Crystal  Space group  Case  Method  Remark  Result
bilayer AlSiTe3  -  -  ML-r²SCAN+rVV10  this method failed a lab check  W_sep 0.246 J/m²
melt-quenched amorphous AlSiOxNy (Al:Si = 82:18, O:N = 59:41)  -  -  ML-r²SCAN  a learned potential made the glass  static relative permittivity 9.0
Ca3S4N4  P63/m  -  ML-r²SCAN+rVV10  -  formation enthalpy -1.01 eV/atom
tetragonal Ga2 Hg1 Se4  I-42m  -  ML-r²SCAN+rVV10  without LO-TO splitting  highest phonon wavenumber at q = 0 (without LO–TO splitting) 256 cm-1
monoclinic O4 Sr1 Y2  P2_1/m  -  ML-HSE  -  high-frequency relative permittivity 3.48
NbSn2 on Ge(110)  -  -  ML-r²SCAN with HSE06 band edges  this method failed a lab check  Schottky barrier height for electrons 0.61 eV
Tl2ZrP2Br4  C2/m  -  ML-r²SCAN+rVV10  -  m_e* 0.61 m_0
triclinic Al1 F12 Rb5 Zn2  P1  -  ML-r²SCAN+U, with HSE06's ε∞  -  static dielectric constant 7.4
monoclinic P6 Sr1 Y5  C2/m  -  ML-r²SCAN+rVV10  -  bulk modulus K 83 GPa
ZnFe3B3W2  R-3m  -  ML-r²SCAN  -  predicted band-gap energy 0.00 eV
P-3m1 BaMg2Sb2(0001) on P-4m2 AlGaAs2(001) [zincblende (100)]  -  -  ML-r²SCAN+rVV10  this method failed a lab check  ideal work of separation 1.01 J/m²
monoclinic Mn1 O9 Ra3 Sb2(110) surface  C2/c  from the bulk band edges  ML-r²SCAN+U  -  IP 3.25 eV